## amorphous Ta72Ti13Bi11Hf4 oxide
ML-r2SCAN with HSE06's shift results
remark: a learned potential made the glass; this method failed a lab check
predicted optical gap E_opt from Tauc extrapolation: 4.36 eV

## amorphous Te64S31Ag5
ML-r2SCAN with HSE06's shift results
remark: a learned potential made the glass; this method failed a lab check
predicted optical gap E_opt from Tauc extrapolation: 0.50 eV

## amorphous Al67B17N16 oxide
ML-r2SCAN with HSE06's shift results
remark: a learned potential made the glass; this method failed a lab check
predicted optical gap E_opt from Tauc extrapolation: 5.01 eV

## amorphous La2O3-HfO2-TiO2 (molar ratio 29.9:58.4:11.7)
ML-r2SCAN with HSE06's shift results
remark: a learned potential made the glass; this method failed a lab check
predicted optical gap E_opt from Tauc extrapolation: 4.74 eV

## amorphous Lu2O3-TiO2 (molar ratio 34.2:65.8)
ML-r2SCAN with HSE06's shift results
remark: a learned potential made the glass; this method failed a lab check
predicted optical gap E_opt from Tauc extrapolation: 4.32 eV

## amorphous Se85As15
ML-r2SCAN with HSE06's shift results
remark: a learned potential made the glass; this method failed a lab check
predicted optical gap E_opt from Tauc extrapolation: 1.48 eV

## amorphous Si0.97B0.03O0.07N1.28
ML-r2SCAN with HSE06's shift results
remark: a learned potential made the glass; this method failed a lab check
predicted optical gap E_opt from Tauc extrapolation: 4.51 eV

## amorphous Te56As35Se9
ML-r2SCAN with HSE06's shift results
remark: a learned potential made the glass; this method failed a lab check
predicted optical gap E_opt from Tauc extrapolation: 0.73 eV